Estimates for ideal, clean interfaces

[estimated r²SCAN+rVV10] SrMg2Sb2(0001) (P-3m1)/CaMg2Bi2(0001) (P-3m1): work of separation per unit area = 1.29 J m⁻²
[estimated r²SCAN+rVV10] YPd3(111) (Pm-3m)/LaPb3(110) (Pm-3m): work of separation per unit area = 2.16 J m⁻²
[estimated r²SCAN+rVV10] MoTe2(001) (P21/m)/Ti3InN(100) (Pm-3m): work of separation per unit area = 1.28 J m⁻²
[estimated r²SCAN+rVV10] Nb6C5(021) (C2/m)/Re(0001) (P63/mmc): work of separation per unit area = 4.21 J m⁻²
[estimated r²SCAN+rVV10] TiSi2(111) (Fddd)/La2BiO2(103) (I4/mmm): work of separation per unit area = 1.11 J m⁻²
[estimated r²SCAN+rVV10] Pm-3m MgAu(100) on P63/m Nb3S4(10-10): work of separation per unit area = 1.69 J m⁻²
[estimated r²SCAN+rVV10] Pmc21 ScAlN2(010) [wurtzite (10-10)] on Fm-3m Rb2O(110): work of separation per unit area = 1.73 J m⁻²
[estimated r²SCAN+rVV10] NbB(010) (Cmcm)/YScO3(001) (Pnma) (remark: this method failed a lab check: work of separation): work of separation per unit area = 2.58 J m⁻²
[estimated r²SCAN+rVV10] Zr5Si3(10-11) (P63/mcm)/Pt3Si(10-1) (C2/m): work of separation per unit area = 4.32 J m⁻²
[estimated r²SCAN+rVV10] NbGe2(10-11) (P6222)/KSmS2(0001) (R-3m) (remark: this method failed a lab check: work of separation): work of separation per unit area = 0.32 J m⁻²
[estimated r²SCAN+rVV10] Pt3Te4(0001) (R-3m)/Ni3N(0001) (P6322): work of separation per unit area = 2.12 J m⁻²
[estimated r²SCAN+rVV10] Ge2ON2(110) (Cmc21)/MgAl2O4(111) (Fd-3m): work of separation per unit area = 2.75 J m⁻²
[estimated r²SCAN+rVV10] SiC2N4(110) (Pn-3m)/InSb(110) (F-43m): work of separation per unit area = 0.38 J m⁻²
[estimated r²SCAN+rVV10] R-3m Bi(0001) on F-43m GaAs(111)B (remark: this method failed a lab check: work of separation): work of separation per unit area = 0.58 J m⁻²
[estimated r²SCAN+rVV10] CuAu(101)/CdF2(110) (fluorite structure) (remark: this method failed a lab check: a work of adhesion's change between two substrates): interface separation energy = 0.91 J m⁻²
[estimated r²SCAN+rVV10] Ni(001)/LiAlO2(100) (γ-LiAlO2 structure) (remark: this method failed a lab check: a work of adhesion's change between two substrates): interface separation energy = 0.96 J m⁻²